## La8Cu3Sn4Ir3 (I41/amd)
ML-r²SCAN results
plasma energy: 1.62 eV

## K2Li2CeS4 (C2/m, monoclinic)
ML-r²SCAN results
static relative permittivity: 11.2

## SiGe (Ge fraction 0.0625)/Ge heterostructure, coherently strained to (110)-oriented Si
ML-HSE06+SOC results
remark: this method failed a lab check
VBO (first layer relative to the second layer): -1.02 eV

## La3B3C2O5 (P63/mmc, hexagonal)
ML-r²SCAN results
enthalpy of formation: -2.42 eV/atom

## Bi solute in Pt at 900 K
ML-r²SCAN results
segregation free energy at grain boundaries (ΔF_seg): -0.66 eV

## amorphous In0.61Sn0.22Si0.13Hf0.04O1.7
ML-r²SCAN+rVV10 results
remark: a learned potential made the glass
material density: 6.38 g/cm3

## Li2Mo5O5F22 (Pbcn, orthorhombic), (011) surface, from the bulk band edges
ML-HSE results
valence band maximum below the vacuum level: 10.85 eV

## PtAg5Au4 (P4/mmm)
ML-r²SCAN results
estimated Eg: 0.00 eV

## FePSe (P21/c, monoclinic), at 300 K
ML-r²SCAN results
κL (isotopically pure): 33 W/m·K

## RhZn3Ga (P213, cubic), (210) surface
ML-r²SCAN results
WF: 4.36 eV

## Pm-3m MgPd(111) on F-43m ZnS(100)
ML-r²SCAN+rVV10 with HSE06 band edges results
remark: this method failed a lab check
electron barrier height: 1.51 eV

## BaAc2MgFeO6 (P-1, triclinic)
ML-r²SCAN, quasi-harmonic to first order results
αV/3 at 300 K (r2SCAN): 12.8 10⁻⁶/K